Estimates, from a fitted model

Table. ML-estimated bandgap [eV].
Fe1.8Mg0.384Ba0.016Al0.8O4: 2.07
KBa6Li3Sb2O13: 4.06
orthorhombic GeSe0.8S0.2 [Pnma, no. 62]: 1.26
monoclinic Na2TiTe3O12 [C2/m, no. 12]: 3.20
K2RuF6: 2.29
KRb0.3Na0.7Se: 2.65
tetragonal Ba4AsSbO [I4mm, no. 107]: 0.95
BeAg2SiS4: 3.54
Al2Ag2Bi2S3Br8: 2.01
Cu0.05Li0.95OH: 4.38
SrZn1.8Ca0.2N2: 1.71
K2LiNbS4: 3.03
Ge0.93Sn0.07Te: 0.63
Ga0.99Fe0.01PO4: 6.55
Ag4SeN2O2 [Pna21]: 1.84
monoclinic AuBrCl6 [P21, no. 4]: 1.93
Yb4Ti(SO)4: 1.46
trigonal Sr2H3Br [P-3m1, no. 164]: 3.11
Mn0.06TePb0.94: 0.37
VAg(ClO4)2: 2.56
InHg4As3.4Br2.6: 1.62
GdH2BrO2: 5.58
Sc3TlGeS7: 2.00
Pb0.95Sr0.05ZrO3: 3.61
SnC4S7: 2.58
AlGeLiSe4: 2.58
CuInS0.17Se1.83 [I-42d]: 0.99
Cu0.465Ga0.43Ge0.548Pb0.0169S2: 2.41
YRbO2: 5.58
NaZnN: 1.43
Pb0.92Sr0.08Se: 0.36
KBP4O12: 7.90